# ML estimates

When Ca2LuAlCr2O7 in Ima2 is calculated with ML-hybrid DFT (HSE06), the estimated bandgap energy is 2.96 eV.

We ran ML-DD-r2SCANH with spin-orbit coupling on HgBe3Te4 in C2 and found that its estimated bandgap energy is 2.23 eV.

We ran ML-hybrid DFT (HSE06) on K2Cu2ZrS4 in C2/m and found that its estimated bandgap energy is 0.80 eV.

We ran ML-hybrid DFT (HSE06) on TiGeF8 in R-3 and found that its estimated bandgap energy is 6.47 eV.

We ran ML-hybrid DFT (HSE06) on K2AlH5 in P4/mmm and found that its estimated bandgap energy is 3.25 eV.

When Au2MgVS4 in I-42m is calculated with ML-hybrid DFT (HSE06), the estimated bandgap energy is 0.20 eV.

When AcMg2In2AsN6 in P-1 is calculated with ML-hybrid DFT (HSE06), the estimated bandgap energy is 2.18 eV.

When Na6CaYbAsCl3 in P312 is calculated with ML-hybrid DFT (HSE06), the estimated bandgap energy is 0.96 eV.

We ran ML-hybrid DFT (HSE06) on K4La3CeS8 in R-3m and found that its estimated bandgap energy is 3.06 eV.

We ran ML-hybrid DFT (HSE06) on C14H14CoN2O8 in C2 and found that its estimated bandgap energy is 3.64 eV.

We ran ML-hybrid DFT (HSE06) on Mg2Te3O8 in C2/c and found that its estimated bandgap energy is 4.83 eV.

When Ac8Ga7RhO24 in P-1 is calculated with ML-hybrid DFT (HSE06), the estimated bandgap energy is 3.42 eV.

We ran ML-hybrid DFT (HSE06) on K2Sc6Cu2Te9S4 in I4/mmm and found that its estimated bandgap energy is 0.00 eV.

We ran ML-hybrid DFT (HSE06) on Hf2Mg2MnCdSe9 in Imm2 and found that its estimated bandgap energy is 0.21 eV.

We ran ML-hybrid DFT (HSE06) on AgSeS in P2/m and found that its estimated bandgap energy is 0.00 eV.

We ran ML-hybrid DFT (HSE06) on Cs5CoWI2Cl9 in I4/mmm and found that its estimated bandgap energy is 2.31 eV.